Surrogate-model predictions for materials that may not exist.

AuCoMnSi (P4mm, no. 99) | ML-r2SCAN meta-GGA | predicted band gap 0.0 eV
Fr2RbSbSe3 (Cmcm) | ML-r2SCAN+rVV10 | G 6 GPa
Sc2RuSi2 (C2/m) | ML-r2SCAN meta-GGA | predicted band gap 0.0 eV
BeO (10-10) (P63mc)/BaSnO3 (100) (Pm-3m) interface | ML-r2SCAN+rVV10 (remark: this method failed a lab check) | ideal work of separation 1.4 J m-2
Nb4AuP2S20 (C2/c, no. 15) | ML-HSE06 + SOC | average electron effective mass 5 m_0
LuRbSe2 (C2/c, no. 15), (20-1)-oriented surface | ML-r2SCAN+rVV10 | E_vac − E_VBM 4.4 eV
NaAlSn2F8 (P-1) | ML-r2SCAN meta-GGA | hole effective mass m_p* 2.6 m_0
Zn3Ag2Y (P6/mmm, no. 191), (10-10)-oriented surface | ML-r2SCAN meta-GGA | work function φ 3.8 eV
double perovskite MoZnBa2O6 | ML-r2SCAN meta-GGA | ε_elec from r2SCAN 5.0
Fe2Si3 (P4/mmm), (110) surface | an ML model of the study of adsorption in HSE06 (starting from r2SCAN's structures) | E_ads of CH3 (HSE06) 0.4 eV
Sc7Ba2GeO11 (Cmmm, no. 65) | ML-r2SCAN meta-GGA | enthalpy of formation -3.3 eV atom⁻¹
TaNi3 on GaN(10-10) | ML-r2SCAN with HSE06 band edges (remark: this method failed a lab check) | barrier height Φ_Bn 0.9 eV
Sn14Sc3Pd4Mn3 (P3m1, no. 156) | ML-r2SCAN+rVV10 | predicted band gap 0.0 eV
CuZrTe (P-3m1), (0001) surface | ML-r2SCAN meta-GGA | surface energy 0.0 J m-2
β-Al0.5In0.25Ga1.25O3/β-AlIn0.5Ga0.5O3 on β-Al0.75In0.25GaO3(010) | an ML model of a dielectric-dependent hybrid + SOC (remark: this method failed a lab check) | conduction band offset E_c(second layer) − E_c(first layer) -0.2 eV
Nb3AlC (Cmcm), (001) surface | ML-r2SCAN meta-GGA | surface energy 2.5 J m-2
In0.5625Al0.3125Ga0.125As/In0.6875Ga0.3125As on GaSb(001) | ML-HSE06 + SOC (remark: this method failed a lab check) | valence band offset E_v(first layer) − E_v(second layer) -0.1 eV
HfLiNaCl6 (P-31c, no. 163) | ML-r2SCAN+rVV10 | average electron effective mass 6 m_0
Ti3AlC2 on GaAs(110) | ML-r2SCAN with HSE06 band edges (remark: this method failed a lab check) | barrier height Φ_Bn 0.4 eV
NaSbO3/CaSnO3 interface (substrate: AgSbO3(001)) | an ML model of a dielectric-dependent hybrid + SOC (remark: this method failed a lab check) | valence band offset E_v(first layer) − E_v(second layer) -0.1 eV
K3B3SbAuS8 (Pbcn, no. 60) | ML-r2SCAN+rVV10 | G 9 GPa
In0.625Ga0.375As0.875P0.125/Hg0.5Cd0.5S0.8125Te0.1875 on InP(001) | ML-HSE06 + SOC (remark: this method failed a lab check) | valence band offset E_v(first layer) − E_v(second layer) 0.4 eV
monolayer BiOCl on TiSe2 | ML-r2SCAN+rVV10 with HSE06 band edges (remark: this method failed a lab check) | barrier height Φ_Bn 0.8 eV
amorphous Si91Ag9 oxynitride with 23% N | ML-r2SCAN meta-GGA (remark: a learned potential made the glass) | ΔE_f -2.3 eV atom⁻¹